Os3Sr gate electrode on a-ZrO2; ML-r²SCAN (remark: a learned potential made the glass; this method failed a lab check); effective work function 3.56 eV
AlCr gate electrode on a-Al2O3, with 7 O/nm² at the interface; ML-r²SCAN (remark: a learned potential made the glass; this method failed a lab check); effective work function 3.94 eV
Al3Be gate electrode on a-HfO2; ML-r²SCAN (remark: a learned potential made the glass; this method failed a lab check); effective work function 3.48 eV
Y3Ag gate electrode on a-Al2O3, with 7 O/nm² at the interface; ML-r²SCAN (remark: a learned potential made the glass; this method failed a lab check); effective work function 3.22 eV
crystalline Ru gate electrode on a-HfSiO4, with 7 O/nm² at the interface; ML-r²SCAN (remark: a learned potential made the glass; this method failed a lab check); effective work function 5.90 eV
LaBa gate electrode on a-Al2O3; ML-r²SCAN (remark: a learned potential made the glass; this method failed a lab check); effective work function 3.29 eV
Os3Ir gate electrode on a-SiO2; ML-r²SCAN (remark: a learned potential made the glass; this method failed a lab check); effective work function 4.64 eV
crystalline HfMoC2 gate electrode on a-ZrO2, with 2 O/nm² at the interface; ML-r²SCAN (remark: a learned potential made the glass; this method failed a lab check); effective work function 3.66 eV
NbPt on amorphous HfO2; ML-r²SCAN (remark: a learned potential made the glass; this method failed a lab check); effective work function 4.04 eV
CaGa gate electrode on a-ZrO2, with 7 O/nm² at the interface; ML-r²SCAN (remark: a learned potential made the glass; this method failed a lab check); effective work function 3.63 eV
Pt3V gate electrode on a-Al2O3, with 7 O/nm² at the interface; ML-r²SCAN (remark: a learned potential made the glass; this method failed a lab check); effective work function 6.25 eV
Pt3Sn gate electrode on a-Al2O3; ML-r²SCAN (remark: a learned potential made the glass; this method failed a lab check); effective work function 4.98 eV